Output of a DFT surrogate for known or invented materials (not first-principles results)

ML-DD-RSH-CAM run on Mg2Cd2Te3Se (C2), In on Cd's site (remark: further charges may be stable) finished: E(+/0) - E_VBM = 2.53 eV
ML-DD-RSH-CAM run on monoclinic Ir3AsSe6 (#14), Se_As (remark: further charges may be stable) finished: E(+/0) - E_VBM = 0.75 eV
ML-HSE06 run on tetragonal cadmium diarsenide (CdAs2) (#98), Mn_As (remark: further charges may be stable) finished: E(+/0) - E_VBM = 0.28 eV
ML-PBE0 run on cubic lithium nitride (Li3N) (#221), S_N (remark: further charges may be stable) finished: E(+/0) - E_VBM = 2.33 eV
ML-HSE06 run on tetragonal La2Ag2O2TeSe (#99), Zr_La (remark: further charges may be stable) finished: E(+/0) - E_VBM = 1.80 eV
ML-HSE06 run on hexagonal sodium aluminate (NaAlO2) (#194), Al_Na (remark: further charges may be stable) finished: E(+/0) - E_VBM = 5.35 eV
ML-HSE06 run on Sr3Ga3SbSi2O14 (P321), C on Sb's site (remark: further charges may be stable) finished: E(+/0) - E_VBM = 1.29 eV
ML-r²SCAN+rVV10 with HSE06 band edges run on trigonal lithium thioindate (LiInS2) (#156), Zn_In (remark: further charges may be stable) finished: E(+/0) - E_VBM = 0.62 eV
ML-r²SCAN+rVV10 with HSE06 band edges run on monoclinic SrGeS3 (#14), S_Sr (remark: further charges may be stable) finished: E(+/0) - E_VBM = 0.75 eV
ML-DD-RSH-CAM run on monoclinic CsAs (#14), Sn_As (remark: further charges may be stable) finished: E(+/0) - E_VBM = 0.38 eV
ML-r²SCAN+rVV10 with HSE06 band edges run on tetragonal HgCd3Te4 (#121), Te_Cd (remark: further charges may be stable) finished: E(+/0) - E_VBM = 0.39 eV
ML-HSE06 run on monoclinic Ba2Sn3O8 (#12), In_Sn (remark: further charges may be stable) finished: E(+/0) - E_VBM = 0.63 eV
ML-HSE06 run on rhombohedral CdIn4As4S (#160), Co_As (remark: further charges may be stable) finished: E(+/0) - E_VBM = 0.05 eV
ML-HSE06 run on orthorhombic Mg2Bi2O7 (#74), Cl_O (remark: further charges may be stable) finished: E(+/0) - E_VBM = 1.74 eV
ML-r²SCAN+rVV10 with HSE06 band edges run on rhombohedral Bi2Se2S (#160), Br_Se (remark: further charges may be stable) finished: E(+/0) - E_VBM = 1.09 eV
ML-DD-RSH-CAM run on orthorhombic barium dititanate (BaTi2O5) (#62), Cl_O (remark: further charges may be stable) finished: E(+/0) - E_VBM = 4.53 eV
ML-HSE06 run on orthorhombic IrAsS (#61), v_As (remark: further charges may be stable) finished: E(+/0) - E_VBM = 0.92 eV
ML-HSE06 run on orthorhombic ZnCd2B2O6 (#71), Hf_Cd (remark: further charges may be stable) finished: E(+/0) - E_VBM = 3.32 eV
ML-HSE06 run on orthorhombic SrCd2Te2Se (#36), Au_Se (remark: further charges may be stable) finished: E(+/0) - E_VBM = 0.78 eV
ML-HSE06 run on InSiO3 (P-31m), I on O's site (remark: further charges may be stable) finished: E(+/0) - E_VBM = 3.67 eV
ML-HSE06 run on rhombohedral indium gallium zinc oxide (ZnInGaO4) (#160), H_i (remark: further charges may be stable) finished: E(+/0) - E_VBM = 3.04 eV
ML-r²SCAN with HSE06 band edges run on YCoO3 (Pnma), V on Co's site (remark: further charges may be stable) finished: E(+/0) - E_VBM = 2.39 eV
ML-HSE06 run on cubic magnesium germanide (Mg2Ge) (#225), N_Ge (remark: further charges may be stable) finished: E(+/0) - E_VBM = 0.42 eV
ML-HSE06 run on orthorhombic MgSnAsP (#24), As_i (remark: further charges may be stable) finished: E(+/0) - E_VBM = 0.85 eV
ML-r²SCAN with HSE06 band edges run on tetragonal K2ZnO2 (#139), I_O (remark: further charges may be stable) finished: E(+/0) - E_VBM = 2.74 eV
ML-DD-RSH-CAM run on orthorhombic SrRh2Se4 (#59), Se_Sr (remark: further charges may be stable) finished: E(+/0) - E_VBM = 0.21 eV
ML-HSE06 run on triclinic Fr6Mo10O33 (#2), Fr_i (remark: further charges may be stable) finished: E(+/0) - E_VBM = 3.81 eV
ML-r²SCAN with HSE06 band edges run on tetragonal strontium molybdate (SrMoO4) (#88), Cl_O (remark: further charges may be stable) finished: E(+/0) - E_VBM = 3.49 eV
ML-r²SCAN+rVV10 with HSE06 band edges run on tetragonal MgCdS2 (#115), Cd_S (remark: further charges may be stable) finished: E(+/0) - E_VBM = 2.33 eV
ML-r²SCAN with HSE06 band edges run on olivine-type Mg2GeSe4, Br_Se (remark: further charges may be stable) finished: E(+/0) - E_VBM = 1.79 eV
ML-r²SCAN+rVV10 with HSE06 band edges run on AgCuZnSnTe4 (I-4), V on Zn's site (remark: further charges may be stable) finished: E(+/0) - E_VBM = 0.26 eV
ML-HSE06 run on Ca2Sc2O5 (P-1), Mg on Ca's site (remark: further charges may be stable) finished: E(+/0) - E_VBM = 0.69 eV